Surrogate-model predictions

surrogate r2SCAN+rVV10 predicts that chalcopyrite AgGaTe2(101) with a B3 AlSb(110) overlayer has a W_sep of 0.73 J/m². surrogate r2SCAN+rVV10 predicts that rhombohedral KPrO2(0001) with a rhombohedral LaCuO2(01-12) overlayer has a W_sep of 0.66 J/m². surrogate r2SCAN+rVV10 gives tetragonal AlGaAs2(112) [zincblende (110)] with a cubic SiGe(110) overlayer a W_sep of 2.33 J/m². surrogate r2SCAN+rVV10 predicts that GaSe(0001) [P6_3/mmc] with a rhombohedral Al4C3(0001) overlayer has a W_sep of 0.32 J/m². surrogate r2SCAN+rVV10 gives cubic InP(110) with a trigonal Ag2F(01-11) overlayer (remark: this method failed a lab check: work of separation) a W_sep of 1.08 J/m². surrogate r2SCAN+rVV10 gives CrB-type TaB(001) with a cubic LaPd3(110) overlayer a W_sep of 4.08 J/m². surrogate r2SCAN+rVV10 gives rhombohedral AgScO2(0001) with an orthorhombic Fe3Al2Si4(010) overlayer (remark: this method failed a lab check: work of separation) a W_sep of 2.76 J/m². surrogate r2SCAN+rVV10 predicts that antifluorite Na2Te(110) with a monoclinic Te2O5(001) overlayer has a W_sep of 0.78 J/m². surrogate r2SCAN+rVV10 predicts that cubic perovskite KTaO3(110) with a hexagonal Sc5Si3(10-10) overlayer (remark: this method failed a lab check: work of separation) has a W_sep of 2.29 J/m². surrogate r2SCAN+rVV10 gives tetragonal Ti2N(110) with a tetragonal Ti5Si4(100) overlayer a W_sep of 3.87 J/m². surrogate r2SCAN+rVV10 gives P63/mmc C(0001) on I-42d SiO2(101) (remark: this method failed a lab check: work of separation) a W_sep of 0.2 J/m². surrogate r2SCAN+rVV10 predicts that Fe(110) bonded to B-ended YB2(0001) (aluminium diboride type) (remark: this method has passed no lab check, and failed one on pairs that react) has a W_sep of 5.71 J/m². surrogate r2SCAN+rVV10 gives tetragonal ZnSiAs2(100) with a cubic TaIr3(110) overlayer (remark: this method failed a lab check: work of separation) a W_sep of 2.88 J/m². surrogate r2SCAN+rVV10 gives trigonal Ni2In3(01-11) with a ζ-Fe2N-type V2C(010) overlayer a W_sep of 2.87 J/m². surrogate r2SCAN+rVV10 gives tetragonal CoSn2(101) with a face-centered cubic Au(110) overlayer a W_sep of 2.03 J/m². surrogate r2SCAN+rVV10 predicts that tetragonal BaSe3(001) with a fcc Cu(110) overlayer (remark: this method failed a lab check: work of separation) has a W_sep of 1.81 J/m². surrogate r2SCAN+rVV10 predicts that K(110) bonded to LaPO4(001) (monazite type) (remark: this method failed a lab check: a work of adhesion's change between two substrates) has a W_sep of 0.61 J/m². surrogate r2SCAN+rVV10 gives cementite-type Cr3C(001) with a cubic YZn(100) overlayer a W_sep of 3.82 J/m². surrogate r2SCAN+rVV10 predicts that Fm-3m CoSi2(111) on Pnma SrZnO2(001) (remark: this method failed a lab check: work of separation) has a W_sep of 1.86 J/m². surrogate r2SCAN+rVV10 predicts that orthorhombic P(010) with a tetragonal Ta2Ni(110) overlayer (remark: this method failed a lab check: work of separation) has a W_sep of 3.71 J/m². surrogate r2SCAN+rVV10 predicts that ζ-Fe2N-type W2C(010) with a monoclinic Nb6C5(11-1) overlayer has a W_sep of 4.82 J/m². surrogate r2SCAN+rVV10 predicts that V(110) bonded to LaInO3(010) (orthorhombic perovskite type) (remark: this method failed a lab check: a work of adhesion's change between two substrates) has a W_sep of 3.91 J/m². surrogate r2SCAN+rVV10 gives hexagonal Co(0001) with a monoclinic TaAs2(10-1) overlayer a W_sep of 2.49 J/m². surrogate r2SCAN+rVV10 gives Fd-3m PrPt2(110) on P-62m TaN(10-11) a W_sep of 2.95 J/m².